Neither calculated nor measured, every value below is a machine-learned model's estimate of what the named method would find. Some random noise has been added.

According to ML-estimated r²SCAN, the bulk-to-interface transfer energy (dopant energy at the best interface site minus that in the semiconductor) for the Al-on-Si substitution at the boundary between Si (001) and a film of YGa6 (relaxed from COD 1523759) (remark: an idealized interface) equals -1.2 eV.
In this work, the binding energy of the complex for neutral defects (energy released on pairing) for a nearest-neighbor Se_C–Mn_i pair in 4H-SiC at the ML-estimated HSE06 level is 0.5 eV.
Going by ML-estimated HSE06, the interstitial trapping energy for a single Ag interstitial attached to the Bi4V complex in germanium (remark: all defects neutral) should be 1.03 eV.
The ML-estimated r²SCAN functional places the segregation energy per atom (most stable interface position minus a position inside the semiconductor) for the HfSi2/Ge (110) heterointerface hosting a single F interstitial (remark: an idealized interface) at -1.9 eV.
The ML-estimated HSE06 pairing energy for neutral pair from neutral constituents (energy released on pairing) for the Se_O–V_O complex in hafnium(IV) silicate (No. 141) is 0.9 eV.
With exchange and correlation described by ML-estimated r²SCAN, the interfacial work of separation for Ag (111)/C-terminated WC (0001) with 5.9e14 atoms/cm² of S between film and substrate (remark: not checked against measurements) is 0.50 J m-2.
In this work, the E_bind for neutral defects (isolated defects minus complex) for C on Ge's site next to N on Ge's site in zinc-blende SiGe (F-43m, an ordered alloy) at the ML-estimated HSE06 level is 0.7 eV.
Within ML-estimated r²SCAN, the interface segregation energy (referenced to the dopant inside the semiconductor, negative if the best interface site attracts it) for an extra Nb atom between lattice sites at the junction of IrGa and Si (111) (remark: an idealized interface) comes to -2.6 eV.
The ML-estimated HSE06 value of the capture energy (drop in energy on adding one neutral interstitial to the neutral cluster) for an interstitial Ag atom trapped by the vacancy-dopant cluster In3V in diamond cubic Si (Fd-3m) is 2.55 eV.
Note on P substituting for Mo paired with a single Na adatom at nearest-neighbour distance in monolayer MoTe2: pairing energy (isolated neutral defects minus neutral pair, positive if bound) with ML-estimated HSE06 is about 1.3 eV.
The ML-estimated HSE06 E$_{b}$ (positive if bound) for neutral defects for Cl on O's site next to interstitial C in Cu2O (Pn-3m) is 1.36 eV.
With ML-estimated HSE06, the E_bind (neutral pair from neutral constituents, positive means attraction) for a substitutional Au dopant adjacent to a substitutional Ti dopant in germanium is about 0.3 eV.
For a system consisting of the Cu (001)/N-terminated tungsten carbide-type TaN (0001) stack with B at 1.9 atoms per nm² between the layers (remark: not checked against measurements), the ML-estimated r²SCAN work of separation (relaxed separated slabs minus the joined interface, per unit area, with the impurity on its preferred side) is 2.0 J m-2.
The ML-estimated r²SCAN value of the segregation energy for Rh2P on SiGe (110) with the Se-on-Si substitution at the interface (remark: an idealized interface) is about -2.2 eV.
With the ML-estimated HSE06 functional, the E<sub>b</sub> for neutral defects (isolated defects minus complex) for a P<sub>Ga</sub>-v<sub>As</sub> pair in CuAu-type GaInAs<sub>2</sub> (an ordered alloy) works out to 1.7 eV.
In the ML-estimated r²SCAN description of substitutional Sb on the Ge site sitting between the RhSi (FeSi type) film and the Ge (110) surface (remark: an idealized interface), the segregation energy (negative when the best interface site is more stable than a site inside the semiconductor) is -1.1 eV.
Question: For Zn on Si's site next to interstitial Sc in zinc-blende SiGe (F-43m, an ordered alloy), what is the association energy (neutral defects, positive means attraction) in ML-estimated HSE06? Answer: 1.93 eV.
